At the ML-DFT (r2SCAN) level, Ni2In3 on top of CdS(000-1) shows a specific interface energy γ_i of 0.59 J m-2.

According to an ML model of a dielectric-dependent hybrid+SOC, the junction between β-Al0.25In0.5Ga1.25O3 and β-AlGaO3 on β-Sc2O3(010) (remark: this method failed a lab check) has a valence-band edge of the first layer above that of the second layer of 0.20 eV.